Surrogate-model predictions

4H-SiC, gallium on the silicon site paired with copper on the silicon site
functional: surrogate HSE06 hybrid DFT
binding energy of the complex (Cu_Si′ + Ga_Si′ -> (Cu_Si–Ga_Si)′′, energy cost of separating the pair): -0.37 eV

CuAu-I ordered InGaAs2 in P-4m2, B on In's site next to Be on Ga's site, an ordered alloy
functional: ML-estimated HSE06 hybrid DFT
binding energy of the complex (neutral pair from neutral constituents, energy cost of separating the pair): -0.11 eV

zinc-blende GaP in F-43m, cubic, carbon interstitial paired with lanthanum on the gallium site
functional: ML-HSE06 hybrid DFT
binding energy of the complex (neutral pair from neutral constituents, energy cost of separating the pair): 0.49 eV

2H-AlN, tin on the aluminum site paired with germanium on the aluminum site
functional: surrogate HSE06 hybrid DFT
binding energy of the complex (Fermi energy at the conduction band edge, energy cost of separating the pair): 0.37 eV

α-Al2O3 in R-3c, interstitial Cu next to interstitial H
functional: ML-predicted HSE06 hybrid DFT
binding energy of the complex (neutral pair from neutral constituents, energy cost of separating the pair): 4.07 eV

rhombohedral perovskite LaAlO3, titanium on the aluminum site paired with rhenium on the lanthanum site
functional: surrogate HSE06 hybrid DFT
binding energy of the complex (Re_La′′ + Ti_Al^× -> (Re_La–Ti_Al)′′, energy cost of separating the pair): 0.59 eV

2H-MoS2, scandium on the molybdenum site paired with chlorine on the sulfur site
functional: ML-HSE06 hybrid DFT
binding energy of the complex (Fermi energy at the conduction band edge, energy cost of separating the pair): 0.9 eV

ceria (CeO2) in Fm-3m, Be on Ce's site next to a vacancy of Ce
functional: ML-predicted HSE06 hybrid DFT
binding energy of the complex (Be_Ce′′ + V_Ce′′′′ -> (Be_Ce–V_Ce)′′′′′′, energy cost of separating the pair): -0.32 eV

low quartz (SiO2), vacancy on the silicon sublattice paired with beryllium on the silicon site
functional: surrogate HSE06 hybrid DFT
binding energy of the complex (Fermi energy at mid-gap, energy cost of separating the pair): 1.24 eV

HfZrO4 in Pc, N on O's site next to Re on Hf's site, an ordered alloy
functional: ML-predicted HSE06 hybrid DFT
binding energy of the complex (neutral pair from neutral constituents, energy cost of separating the pair): 2.51 eV

monoclinic ZrO2 in P21/c, Zn on Zr's site next to interstitial vanadium (V, which isn't a vacancy)
functional: estimated HSE06 hybrid DFT
binding energy of the complex (Zn_Zr′′ + vanadium_i^•• -> (Zn_Zr–vanadium_i)^×, energy cost of separating the pair): 1.8 eV

bixbyite Y2O3, tungsten on the yttrium site paired with niobium on the yttrium site
functional: ML-HSE06 hybrid DFT
binding energy of the complex (Nb_Y^× + W_Y^• -> (Nb_Y–W_Y)^•, energy cost of separating the pair): 0.52 eV

2H-WS2 in P63/mmc, La on W's site next to a vacancy of W
functional: ML-predicted HSE06 hybrid DFT
binding energy of the complex (Fermi energy at mid-gap, energy cost of separating the pair): 1.76 eV

diamond cubic Si in Fd-3m, Ti on Si's site next to interstitial F
functional: ML-predicted HSE06 hybrid DFT
binding energy of the complex (Fermi energy at the conduction band edge, energy cost of separating the pair): 0.62 eV

periclase (MgO), potassium on the magnesium site paired with aluminum on the magnesium site
functional: estimated HSE06 hybrid DFT
binding energy of the complex (Al_Mg^• + K_Mg′ -> (Al_Mg–K_Mg)^×, energy cost of separating the pair): 0.58 eV

cubic GaSb, yttrium on the gallium site paired with selenium on the antimony site
functional: ML-HSE06 hybrid DFT
binding energy of the complex (Se_Sb^• + Y_Ga^× -> (Se_Sb–Y_Ga)^•, energy cost of separating the pair): 0.41 eV

monoclinic HfO2, hydrogen interstitial paired with phosphorus on the oxygen site
functional: ML-estimated HSE06 hybrid DFT
binding energy of the complex (Fermi energy at the conduction band edge, energy cost of separating the pair): 0.13 eV

C in Fd-3m, O on C's site next to interstitial C
functional: surrogate HSE06 hybrid DFT
binding energy of the complex (O_C′ + C_i′ -> (O_C–C_i)′′, energy cost of separating the pair): 4.83 eV

wurtzite GaN in P63mc, F on N's site next to interstitial Fe
functional: ML-HSE06 hybrid DFT
binding energy of the complex (Fermi energy at the conduction band edge, energy cost of separating the pair): 0.89 eV

monoclinic Ga2O3, silicon on the gallium site paired with manganese on the gallium site
functional: ML-predicted HSE06 hybrid DFT
binding energy of the complex (neutral pair from neutral constituents, energy cost of separating the pair): 1.89 eV

zinc-blende GaAs, sulfur on the arsenic site paired with aluminum on the gallium site
functional: ML-HSE06 hybrid DFT
binding energy of the complex (neutral pair from neutral constituents, energy cost of separating the pair): 0.07 eV

bixbyite In2O3 in Ia-3, F on O's site next to Mn on In's site
functional: surrogate HSE06 hybrid DFT
binding energy of the complex (F_O^• + Mn_In^•• -> (F_O–Mn_In)^•••, energy cost of separating the pair): -0.77 eV

rutile SnO2 in P42/mnm, Sc on Sn's site next to a vacancy of Sn
functional: ML-HSE06 hybrid DFT
binding energy of the complex (Sc_Sn′ + V_Sn′′′ -> (Sc_Sn–V_Sn)′′′′, energy cost of separating the pair): -0.32 eV

zinc-blende SiGe, tungsten on the silicon site paired with boron on the silicon site, ordered alloy
functional: ML-predicted HSE06 hybrid DFT
binding energy of the complex (B_Si′ + W_Si^× -> (B_Si–W_Si)′, energy cost of separating the pair): 0.09 eV

ZrSiO4 in I41/amd, C on O's site next to Ti on Zr's site
functional: ML-predicted HSE06 hybrid DFT
binding energy of the complex (C_O^•••••• + Ti_Zr^× -> (C_O–Ti_Zr)^••••••, energy cost of separating the pair): 0.62 eV

α-SnO in P4/nmm, Mo on Sn's site next to interstitial Na
functional: ML-estimated HSE06 hybrid DFT
binding energy of the complex (Mo_Sn^•• + Na_i^• -> (Mo_Sn–Na_i)^•••, energy cost of separating the pair): -0.41 eV

wurtzite ZnO in P63mc, hexagonal, iron interstitial paired with silicon on the zinc site
functional: ML-predicted HSE06 hybrid DFT
binding energy of the complex (Si_Zn^•• + Fe_i^• -> (Si_Zn–Fe_i)^•••, energy cost of separating the pair): -1.07 eV

anatase TiO2, tin on the titanium site paired with magnesium on the titanium site
functional: ML-HSE06 hybrid DFT
binding energy of the complex (Mg_Ti^× + Sn_Ti^× -> (Mg_Ti–Sn_Ti)^×, energy cost of separating the pair): 0.15 eV

InGaZnO4 in P2/m, monoclinic, magnesium on the zinc site paired with calcium on the gallium site, ordered alloy
functional: ML-estimated HSE06 hybrid DFT
binding energy of the complex (Ca_Ga^× + Mg_Zn^× -> (Ca_Ga–Mg_Zn)^×, energy cost of separating the pair): 0 eV

tetragonal SrTiO3, scandium on the titanium site paired with boron on the strontium site
functional: ML-HSE06 hybrid DFT
binding energy of the complex (neutral pair from neutral constituents, energy cost of separating the pair): 3.03 eV

2H-WSe2, vacancy on the tungsten sublattice paired with carbon on the selenium site
functional: surrogate HSE06 hybrid DFT
binding energy of the complex (neutral pair from neutral constituents, energy cost of separating the pair): 1.19 eV

hexagonal La2O3 in P-3m1, trigonal, fluorine interstitial paired with manganese on the lanthanum site
functional: ML-predicted HSE06 hybrid DFT
binding energy of the complex (Mn_La^• + F_i′ -> (Mn_La–F_i)^×, energy cost of separating the pair): 0.61 eV